Surrogate-model predictions

When a Co$_{2}$FeAl(110)/V$_{2}$AlC(0001) junction is calculated with surrogate r2SCAN+rVV10, the work of separation is 5.32 J/m².

We ran surrogate r2SCAN+rVV10 on Fd-3m HfMo2(110) on P4/mmm MnAl(201) and found that its work of separation is 4.38 J/m².

When a Dy(10-10)/HfW$_{2}$(100) junction is calculated with surrogate r2SCAN+rVV10, the work of separation is 3.87 J/m².

We ran surrogate r2SCAN+rVV10 on a Ni$_{3}$Si(110)/Fe(100) junction and found that its work of separation is 4.47 J/m².